Output of a DFT surrogate for real and hypothetical materials (not first-principles results)

compound, space group, theory, remark, result
β-(AlₓGa₁₋ₓ)₂O₃ (x = 0.375)/β-AlGaO₃ heterostructure grown on β-Al₀.₂₅Ga₁.₇₅O₃(2̄01), -, an ML model of a dielectric-dependent hybrid with spin–orbit coupling, this method failed a lab check, valence-band edge of β-Al₀.₇₅Ga₁.₂₅O₃ above that of β-AlGaO₃ 0.08 eV
MgSeS, P4/nmm, ML-r2SCAN, -, shear modulus G 29.3 GPa
Cmcm CrB(010) on Fm-3m NaF(100), -, ML-r2SCAN+rVV10 with HSE06 band edges, this method failed a lab check, Schottky barrier Φn 2.34 eV
film of crystalline HfVN₂ on HfO₂, -, ML-r2SCAN, a learned potential made the glass, work per unit area to separate the interface without relaxation 2.41 J m-2